Surrogate-model predictions

Within ML-estimated r2SCAN+rVV10, monoclinic ZrTe$_3$ (001) covered by cubic ZrRh$_3$ (100) is found to have an ideal work of separation (W$_{sep}$) of 2.3 J/m2. Within ML-estimated r2SCAN+rVV10, hexagonal PrBr$_3$ (10$\bar{1}$0) covered by hexagonal Mo$_2$GaC (0001) (remark: this method failed a lab check: work of separation) is found to have an ideal work of separation (W$_{sep}$) of 1 J/m2. Within ML-estimated r2SCAN+rVV10, orthorhombic CaTi$_2$O$_4$ (001) covered by bcc Li (110) is found to have an ideal work of separation (W$_{sep}$) of 1.3 J/m2. Within ML-estimated r2SCAN+rVV10, orthorhombic SrNb$_6$O$_{16}$ (010) covered by cubic Ir (100) (remark: this method failed a lab check: work of separation) is found to have an ideal work of separation (W$_{sep}$) of 1.9 J/m2. rhombohedral LaAlO$_3$ (01$\bar{1}$2) covered by tetragonal ZnGa$_2$Se$_4$ (100) was studied in ML-estimated r2SCAN+rVV10, where its ideal work of separation (W$_{sep}$) equals 0.4 J/m2. Within ML-estimated r2SCAN+rVV10, Pm-3m NiAl(110) on Fd-3m SrPd2(100) is found to have an ideal work of separation (W$_{sep}$) of 2.6 J/m2. γ′-Cu$_3$Al (001) covered by hexagonal ScB$_2$ (0001) was studied in ML-estimated r2SCAN+rVV10, where its ideal work of separation (W$_{sep}$) equals 3.9 J/m2. Within ML-estimated r2SCAN+rVV10, Pm-3m CsAu(100) on F-43m InP(110) is found to have an ideal work of separation (W$_{sep}$) of 0.9 J/m2. P4/mmm FeNi(001) on P4/mmm PdHg(110) was studied in ML-estimated r2SCAN+rVV10, where its ideal work of separation (W$_{sep}$) equals 2.9 J/m2. rhombohedral Bi$_2$Se$_3$ (0001) covered by cubic YIr$_2$ (111) was studied in ML-estimated r2SCAN+rVV10 (remark: this method failed a lab check: work of separation), where its ideal work of separation (W$_{sep}$) equals 2 J/m2. tetragonal SrHCl (001) covered by NaTl-type LiGa (100) was studied in ML-estimated r2SCAN+rVV10 (remark: this method failed a lab check: work of separation), where its ideal work of separation (W$_{sep}$) equals 0.3 J/m2. Within ML-estimated r2SCAN+rVV10, P-3m1 Sm2O2S(01-11) on Immm CsS(011) is found to have an ideal work of separation (W$_{sep}$) of 0.3 J/m2. orthorhombic RuGa$_2$ (001) covered by hexagonal Tm (0001) was studied in ML-estimated r2SCAN+rVV10 (remark: this method failed a lab check: work of separation), where its ideal work of separation (W$_{sep}$) equals 3.5 J/m2. Within ML-estimated r2SCAN+rVV10, I4/mmm Gd2BiO2(001) on Fm-3m HfO2(110) (remark: this method failed a lab check: work of separation) is found to have an ideal work of separation (W$_{sep}$) of 2.1 J/m2. Pm-3m Ti3AlC(110) on P21/m HfS3(001) was studied in ML-estimated r2SCAN+rVV10 (remark: this method failed a lab check: work of separation), where its ideal work of separation (W$_{sep}$) equals 4 J/m2. Within ML-estimated r2SCAN+rVV10, Cmcm BaPd(010) on P63/mcm Zr5Al3C(10-10) is found to have an ideal work of separation (W$_{sep}$) of 1.6 J/m2. Within ML-estimated r2SCAN+rVV10, Pmmn RuB2(001) on Pmmn Cu3Al(100) is found to have an ideal work of separation (W$_{sep}$) of 3.6 J/m2. Within ML-estimated r2SCAN+rVV10, A15 Nb$_3$Te (110) covered by hexagonal Ti$_2$GaC (0001) is found to have an ideal work of separation (W$_{sep}$) of 4 J/m2. Within ML-estimated r2SCAN+rVV10, tetragonal Cu$_2$CdSiTe$_4$ (110) covered by B2 TiRe (110) (remark: this method failed a lab check: work of separation) is found to have an ideal work of separation (W$_{sep}$) of 2.3 J/m2. Within ML-estimated r2SCAN+rVV10, cubic CdS (110) covered by tetragonal LaOF (001) is found to have an ideal work of separation (W$_{sep}$) of 0.7 J/m2. Within ML-estimated r2SCAN+rVV10, cubic ScPd$_3$ (100) covered by tetragonal TiH$_2$ (101) is found to have an ideal work of separation (W$_{sep}$) of 3 J/m2. tetragonal KAlF$_4$ (001) covered by hexagonal ZnO (10$\bar{1}$0) was studied in ML-estimated r2SCAN+rVV10, where its ideal work of separation (W$_{sep}$) equals 0.4 J/m2. hcp Lu (0001) covered by hexagonal WC (11$\bar{2}$0) was studied in ML-estimated r2SCAN+rVV10, where its ideal work of separation (W$_{sep}$) equals 4.1 J/m2. Within ML-estimated r2SCAN+rVV10, the NiSi$_2$ (111) (fluorite type)–Pt (001) interface (remark: this method has passed no lab check, and failed one on pairs that react) is found to have a separation work of 4.4 J/m2. orthorhombic YF$_3$ (010) covered by tetragonal TaAs (101) was studied in ML-estimated r2SCAN+rVV10 (remark: this method failed a lab check: work of separation), where its ideal work of separation (W$_{sep}$) equals 0.7 J/m2. Co(0001) on B-ended ZrB2(0001) (aluminium diboride structure) was studied in ML-estimated r2SCAN+rVV10 (remark: this method has passed no lab check, and failed one on pairs that react), where its separation work equals 5.3 J/m2. cubic La (111) covered by hexagonal Nb$_3$S$_4$ (11$\bar{2}$0) was studied in ML-estimated r2SCAN+rVV10, where its ideal work of separation (W$_{sep}$) equals 2.1 J/m2. Within ML-estimated r2SCAN+rVV10, cubic BaSnO$_3$ (110) covered by cubic CoAl (110) (remark: this method failed a lab check: work of separation) is found to have an ideal work of separation (W$_{sep}$) of 2.2 J/m2. tetragonal ZnSnP$_2$ (110) covered by tetragonal LaOF (101) was studied in ML-estimated r2SCAN+rVV10, where its ideal work of separation (W$_{sep}$) equals 0.6 J/m2. Within ML-estimated r2SCAN+rVV10, R-3m NaLuS2(10-14) on R-3c GaF3(01-12) is found to have an ideal work of separation (W$_{sep}$) of 0.5 J/m2. Sc(0001) on La2O3(0001) (A-type sesquioxide structure) was studied in ML-estimated r2SCAN+rVV10 (remark: this method failed a lab check: a work of adhesion's change between two substrates), where its separation work equals 1.8 J/m2. L12 ThRh$_3$ (100) covered by hexagonal PtSb (10$\bar{1}$0) was studied in ML-estimated r2SCAN+rVV10, where its ideal work of separation (W$_{sep}$) equals 3.2 J/m2.